Estimated by a model fitted to DFT

Crystal & Case & Method & Fixed-charge binding energy for Se_Si(+1) + Fe_i(+1) → Se_Si–Fe_i(+2) [eV] \\
\hline
diamond cubic Si & Fe interstitial with the Se_Si substitutional defect as its nearest neighbour & ML-HSE06 & 0.16 \\